# Surrogate-model predictions for real and hypothetical materials

trigonal Ti$_{2}$Cu$_{4}$Ag$_{6}$W$_{3}$O$_{18}$ [P312] was studied in ML-r²SCAN, where its electronic dielectric permittivity ε$_{el}$ (r2SCAN meta-GGA) equals 6.5.

Within ML-r²SCAN, monoclinic LaMgB$_{3}$O$_{7}$ [P2/m] is found to have an electronic dielectric permittivity ε$_{el}$ (r2SCAN meta-GGA) of 3.4.